| Compound | Symmetry | System | Method | Remark | Result |
|---|---|---|---|---|---|
| ScTa on amorphous Al2O3 | - | - | ML-DFT (r2SCAN) | a learned potential made the glass; this method failed a lab check | effective metal work function 3.5 eV |
| GaAs0.125P0.875/Si0.03125Ge0.96875 on GaP(110) | - | - | ML-HSE06+SOC | this method failed a lab check | electron barrier from GaAs<sub>0.125</sub>P<sub>0.875</sub> into Si<sub>0.03125</sub>Ge<sub>0.96875</sub> -0.5 eV |
| K<sub>3</sub>Na<sub>2</sub>PuO<sub>6</sub> | No. 12 | V<sub>O</sub><sup>0</sup> defect, O-rich | ML-DFT (r2SCAN) | - | E<sub>f</sub> 3.4 eV |
| LaBr<sub>3</sub> (10-10)/BaZnF<sub>4</sub> (010) interface | - | - | ML-r²SCAN+rVV10 with HSE06 band edges | - | hole barrier from LaBr<sub>3</sub> into BaZnF<sub>4</sub> 1.9 eV |